# Learned estimates of DFT results for materials that may not exist

Calculations on the (11-21) surface of CaY4Ge3O13 [P63] with ML-r2SCAN yield a surface energy γ of 1.29 J/m2.
With ML-r2SCAN+D4, we obtain for the (001) surface of GaS3 [P21/m] a surface energy γ of 0.11 J/m2.
Calculations on a (021)-oriented surface of Y9Sc4GaN6 [Pmmn] with ML-r2SCAN yield a surface energy γ of 1.27 J/m2.
Calculations on a (170)-oriented surface of LiAgIn2Te4 [P222_1] with ML-r2SCAN yield a surface energy γ of 0.32 J/m2.